{"formula": "BaCaBiTaO6(010) slab", "sg": "#7", "xc": "ML-DFT-r2SCAN", "surface energy [J/m²]": 0.86}
{"formula": "RbAlGe3O8(110) slab", "sg": "#82", "xc": "ML-DFT-r2SCAN", "surface energy [J/m²]": 1.12}
{"formula": "BaSc4Se7(210) slab", "sg": "#31", "xc": "ML-DFT-r2SCAN", "surface energy [J/m²]": 0.51}
{"formula": "Hf3ZrO6", "sg": "Cmm2", "case": "(110) surface", "xc": "ML-DFT-r2SCAN", "surface energy [J/m²]": 1.77}
{"formula": "Hf6NiSn2(10-11) slab", "sg": "#189", "xc": "ML-DFT-r2SCAN", "surface energy [J/m²]": 1.90}
{"formula": "Nb6O(10-10) slab", "sg": "#187", "xc": "ML-DFT-r2SCAN", "surface energy [J/m²]": 2.29}
{"formula": "P2S3(401) slab", "sg": "#12", "xc": "ML-DFT-r2SCAN", "surface energy [J/m²]": 0.08}
{"formula": "Mg4TeSe2O(103) slab", "sg": "#121", "xc": "ML-DFT-r2SCAN", "surface energy [J/m²]": 0.64}
{"formula": "VB(101) slab", "sg": "#141", "xc": "ML-DFT-PBEsol", "surface energy [J/m²]": 3.75}
{"formula": "Pd5Sn2Hg2Sb(010) slab", "sg": "#65", "xc": "ML-DFT-r2SCAN", "surface energy [J/m²]": 0.55}
{"formula": "Ba3Au2Zn2(112) slab", "sg": "#71", "xc": "ML-DFT-r2SCAN", "surface energy [J/m²]": 0.49}
{"formula": "Y2Os3Co(0001) slab", "sg": "#166", "xc": "ML-DFT-r2SCAN", "surface energy [J/m²]": 1.96}
{"formula": "Ir2CBi(10-11) slab", "sg": "#194", "xc": "ML-DFT-PBEsol", "surface energy [J/m²]": 0.74}
{"formula": "Ta5Ir2(30-31) slab", "sg": "#191", "xc": "ML-DFT-r2SCAN", "surface energy [J/m²]": 2.88}
{"formula": "SrTi2O5(1-11) slab", "sg": "#2", "xc": "ML-DFT-r2SCAN", "surface energy [J/m²]": 0.84}
{"formula": "Rh3BiS6(3-1-21) slab", "sg": "#146", "xc": "ML-DFT-r2SCAN", "surface energy [J/m²]": 0.73}